Estimates, from a fitted model

# ML-estimated average volume per atom [Å³]; ML-estimated room-temperature thermal conductivity [W/m·K]; ML-estimated bulk modulus [GPa]; ML-estimated enthalpy of formation from the elements [eV/atom]
Ni0.95Os0.05S2: 15.6 6.1 90 -0.43
C8H24Cl6N2Re0.4As0.6: 11.3 1.63 10 -0.27
MgTbP: 21 9.4 73 -1.1
P6/mmm Ge2Os3Pr: 17.2 7.6 190 -0.34
ordered NaKTe0.5S2.5: 27 0.87 19 -0.9
HC4Br6: 22 1.58 9 0.10
H2Sn: 16.9 7.4 11 0.20
Ni2Eu: 16.0 13.3 100 -0.29
Ni19Yb15: 17.7 15.4 90 -0.37
Li2Ti2Ge2S11: 21 1.71 33 -1.0
Ir2InPr: 20 13.0 130 -0.53
Zn4Te9H6O28: 12.7 1.18 46 -1.2
Na2MoS0.1O3.9: 14.3 2.19 48 -2.1
NiCaC2O6: 10.4 4.92 100 -2.0
Na12Sn3B2S15: 23 1.00 24 -1.0
TaH5C3SCl5: 17.3 1.43 9 -0.54
Cd4GeS6Co0.004Eu0.001: 23 1.64 46 -0.68
CaFe3P3O12: 11.7 3.24 110 -2.4
BaTa2H6O9: 10.8 1.22 50 -2.1
Si3Pd: 16.3 18.3 130 -0.19
Sb2C14H32PbO4: 10.4 1.77 10 -0.17
MoH6K2SeCl3O: 17.3 0.75 15 -1.0
Cr2In20Ga: 24 15.8 49 -0.02
Cc Mo2YbS4: 18.4 2.87 100 -1.2